At the ML model of a dielectric-dependent hybrid + spin-orbit coupling level, BaSnO3/BaZr0.5Sn0.5O3 on LaScO3(001) (remark: this method failed a lab check) shows a conduction band offset (BaZr₀.₅Sn₀.₅O₃ relative to BaSnO₃) of 3.42 eV. According to an ML model of a dielectric-dependent hybrid + spin-orbit coupling, β-Al0.75In0.5Ga0.75O3/β-AlIn0.25Ga0.75O3 on β-Al0.5Ga1.5O3(001) (remark: this method failed a lab check) has a conduction band offset (β-AlIn₀.₂₅Ga₀.₇₅O₃ relative to β-Al₀.₇₅In₀.₅Ga₀.₇₅O₃) of 0.53 eV. At the ML model of a dielectric-dependent hybrid + spin-orbit coupling level, the interface of BaSnO₃ with LaAlₓSc₁₋ₓO₃ (x = 0.5), pseudomorphic on LaAl₀.₇₅Y₀.₂₅O₃(001) (remark: this method failed a lab check) shows a conduction band offset (LaAl₀.₅Sc₀.₅O₃ relative to BaSnO₃) of 3.19 eV. At the ML model of a dielectric-dependent hybrid + spin-orbit coupling level, the interface of LaGaO₃ with BaₓCa₁₋ₓTiO₃ (x = 0.5), pseudomorphic on SrTiO₃(001) (remark: this method failed a lab check) shows a conduction band offset (Ba₀.₅Ca₀.₅TiO₃ relative to LaGaO₃) of -2.11 eV. At the ML model of a dielectric-dependent hybrid + spin-orbit coupling level, the interface of NaTaO₃ with K₀.₅Ag₀.₅Ta₀.₂₅Nb₀.₇₅O₃, pseudomorphic on CaZr₀.₅Ge₀.₅O₃(001) (remark: this method failed a lab check) shows a conduction band offset (K₀.₅Ag₀.₅Ta₀.₂₅Nb₀.₇₅O₃ relative to NaTaO₃) of -0.94 eV. According to an ML model of a dielectric-dependent hybrid + spin-orbit coupling, the interface of BaTiₓGe₁₋ₓO₃ (x = 0.5) with PbHfO₃, pseudomorphic on KTaO₃(001) (remark: this method failed a lab check) has a conduction band offset (PbHfO₃ relative to BaTi₀.₅Ge₀.₅O₃) of -0.56 eV. According to an ML model of a dielectric-dependent hybrid + spin-orbit coupling, β-Al0.75Ga1.25O3/β-AlGaO3 on β-Al0.5Ga1.5O3(001) (remark: this method failed a lab check) has a conduction band offset (β-AlGaO₃ relative to β-Al₀.₇₅Ga₁.₂₅O₃) of 0.28 eV. According to an ML model of a dielectric-dependent hybrid + spin-orbit coupling, the interface of β-Al₁.₂₅In₀.₅Ga₀.₂₅O₃ with β-AlₓIn₁₋ₓGaO₃ (x = 0.5), pseudomorphic on β-Al₀.₇₅In₀.₂₅GaO₃(001) (remark: this method failed a lab check) has a conduction band offset (β-Al₀.₅In₀.₅GaO₃ relative to β-Al₁.₂₅In₀.₅Ga₀.₂₅O₃) of -0.46 eV.